Read every value below as a machine-learned estimate of what the stated method would give, not as a calculation or measurement. Some random noise has been added.

Property: E$_{b}$ (neutral pair from neutral constituents, positive = bound); system: In on Si's site next to interstitial S in diamond cubic Si (Fd-3m); ML-HSE value: 0.5 eV.
Q: What is the ML-r²SCAN energy of segregation (dopant at the optimal interface site minus dopant in the semiconductor) for an interface between Zn (hcp) and SiGe(110) containing one Cu atom in an interstitial position (remark: an idealized interface)? A: -1.41 eV.
The ML-HSE result for the pair binding energy for neutral defects (positive = bound) of a complex of substitutional Nb on the Ge site and an interstitial Pt atom in zinc-blende Si₀.₅Ge₀.₅ (an ordered alloy) is 2.7 eV.
The ML-r²SCAN functional places the segregation energy (negative when the best interface site is more stable than a site inside the semiconductor) for C on the Si sublattice in the interfacial region of Zr2Ag/Si(100) (remark: an idealized interface) at -1.2 eV.
For the EuSi2/Si(110) heterointerface hosting an extra Ru atom between lattice sites (remark: an idealized interface), the ML-r²SCAN dopant segregation energy is about -3.25 eV.
Result for LaAlO3(10-10) (rhombohedral perovskite type) coated with Mo(110), with 8.6e14 atoms/cm² of B at the boundary (remark: not checked against measurements), ML-r²SCAN level, relaxed separation energy per unit area: about 0.64 J m⁻².
Turning to Zn on Ge's site next to interstitial Al in zinc-blende SiGe (F-43m, an ordered alloy), the ML-HSE binding energy (neutral pair from neutral constituents, positive if bound) amounts to 2.4 eV.
The ML-r²SCAN result for the interface segregation energy of Bi occupying one Si site at the buried interface of a-Ta0.8B0.2O2.3-covered Si3Ge(001) (remark: an idealized interface; a learned potential made the glass) is -0.8 eV.
Q: What is the ML-HSE pairing energy for neutral pair from neutral constituents (positive if bound) for Si on Ti's site next to interstitial Mn in tetragonal SrTiO3 (I4/mcm)? A: 0.88 eV.
The predicted segregation energy (dopant energy at the best interface site minus that inside the semiconductor) for the YGe/Si(110) interface with one Pt atom in an interstitial position (remark: an idealized interface), using ML-r²SCAN, is -3.0 eV.
Evaluating the relaxed work of adhesion for Ni(111) deposited over 0.18 ML of O on LaInO3(100) (orthorhombic perovskite type) (remark: this method failed a lab check: a work of adhesion's change between two substrates) with ML-r2SCAN+rVV10 gives 1.53 J m⁻².
Within the ML-HSE approximation, the total binding energy (fully separated minus clustered, neutral charge states throughout) for a cluster of one N and two Se substituted next to a vacancy in silicon-I takes the value about 8.1 eV.
